ML estimates for real and hypothetical materials.

[ML-r²SCAN+rVV10] H25C23N6O (No. 5): m_e* = 9.6 m₀
[ML-r2SCAN] Ga2GeMgO6 (No. 166): m_e* = 0.30 m₀
[ML-r²SCAN+rVV10, without spin-orbit coupling, over all directions] AlBaInO4 (No. 125): m_e* = 0.38 m₀
[ML-r²SCAN+rVV10] C5H12F5N2As (No. 9): m_e* = 4.4 m₀
[ML-r2SCAN] AlMn3O6 (No. 206): m_e* = 3.0 m₀
[ML-r2SCAN] CdFe4O12V2 (No. 64): m_e* = 11.6 m₀
[ML-r2SCAN] BiGaO4Sr (No. 12): m_e* = 0.94 m₀
[ML-r²SCAN+rVV10] H14P19Se3 (No. 2): m_e* = 2.02 m₀
[ML-r²SCAN+rVV10] Mg21Pb2S16SnTe8 (No. 1): m_e* = 0.71 m₀
[ML-r²SCAN+rVV10] Dy(NO3)3 (P21/c): m_e* = 3.9 m₀
[ML-r2SCAN] F4MgTl2 (No. 139): m_e* = 0.49 m₀
[ML-r²SCAN+rVV10] Cs2Cu2MgI6 (Pmc21): m_e* = 0.32 m₀